Estimated by a model fitted to DFT

Task: estimate the ML-estimated HSE06 result for the complex formed by interstitial Na and vanadium incorporated on the Si sublattice in 4H-silicon carbide (space group P63mc, no. 186) (remark: shallow levels aren't counted).
Answer: (+1/+2) defect level below the bottom of the conduction band 2.5 eV

Task: estimate the ML-estimated HSE06 result for a defect pair of Ca on the Hf site and interstitial vanadium in monoclinic hafnium(IV) oxide (remark: shallow levels aren't counted).
Answer: transition level below conduction band (+3/+1) 5.27 eV